Approximate values from a learned model for real and hypothetical materials (not calculations)

Calculations on Mo in dilute solid solution in Zr (space group P63/mmc) with ML-DFT-r2SCAN yield an enthalpy of dissolution of the solute from its elemental form of 1.24 eV.